Machine-learning estimates, not calculations

## film of P4$_{2}$/mnm RuO$_{2}$(110) on Ccce AuSn$_{4}$(010)
estimated r2SCAN+rVV10 results
work of separation per unit area: 1.88 J/m2

## Pm-3m BaNbO3(100) on Pm-3m SrMg(100)
estimated r2SCAN+rVV10 results
work of separation per unit area: 2.34 J/m2

## film of Fm$\bar{3}$m MgO(100) on R$\bar{3}$m KNdS$_{2}$(10$\bar{1}$4)
estimated r2SCAN+rVV10 results
work of separation per unit area: 0.49 J/m2

## film of R$\bar{3}$c Ni$_{3}$C(01$\bar{1}$2) on P6$_{3}$/mmc CaIn$_{2}$P$_{2}$(0001)
estimated r2SCAN+rVV10 results
remark: this method failed a lab check: work of separation
work of separation per unit area: 3.1 J/m2

## C49-structured ZrSi$_{2}$(001) covered by Re(0001)
estimated r2SCAN+rVV10 results
remark: this method has passed no lab check, and failed one on pairs that react
interface separation energy: 4.11 J/m2

## film of Fm$\bar{3}$m Cu(111) on F$\bar{4}$3m InSb(111)A
estimated r2SCAN+rVV10 results
remark: this method failed a lab check: work of separation
work of separation per unit area: 1.62 J/m2

## film of F$\bar{4}$3m CuI(110) on I$\bar{4}$2d CuInSe$_{2}$(101)
estimated r2SCAN+rVV10 results
work of separation per unit area: 0.22 J/m2

## film of I4/mmm In(110) on P4/mmm MnPt(001)
estimated r2SCAN+rVV10 results
work of separation per unit area: 2.66 J/m2

## BN(110) (zinc blende type) covered by In(101)
estimated r2SCAN+rVV10 results
remark: this method failed its lab check
interface separation energy: 0.64 J/m2

## Fm-3m Cu(110) on F-43m GaSb(110)
estimated r2SCAN+rVV10 results
remark: this method failed a lab check: work of separation
work of separation per unit area: 2.13 J/m2

## film of Pnma PdGe(101) on Pm$\bar{3}$n Mo$_{3}$Ge(100)
estimated r2SCAN+rVV10 results
work of separation per unit area: 3.48 J/m2

## film of R$\bar{3}$m HgIn(11$\bar{2}$0) on F$\bar{4}$3m ZnSe(110)
estimated r2SCAN+rVV10 results
remark: this method failed a lab check: work of separation
work of separation per unit area: 0.57 J/m2